# Machine-learning estimates for real and hypothetical materials (not simulated directly)

Hf2Pd9Sn [P4/mmm], (110) surface / ML-r2SCAN meta-GGA / workfunction 4.29 eV